Surrogate-model predictions

ordered Hf0.5Zr0.5O2 (space group Pc), Re_Zr-Ta_Hf pair, alloy with ordered site occupancy | ML-predicted DFT-HSE06 (remark: shallow levels aren't counted) | transition level below conduction band (+4/+3) 3.16 eV
GaN, Si_Ga-Be_i pair | surrogate DFT-HSE06 (remark: shallow levels aren't counted) | transition level below conduction band (+3/+1) 0.39 eV
diamond-cubic Ge (space group Fd-3m), Br on Ge's site next to Ga on Ge's site | estimated DFT-HSE06 (remark: shallow levels aren't counted) | transition level below conduction band (+2/+1) 0.36 eV
α-quartz SiO2 (space group P3221), As on Si's site next to interstitial Si | ML-predicted DFT-HSE06 (remark: shallow levels aren't counted) | transition level below conduction band (-1/-2) 0.22 eV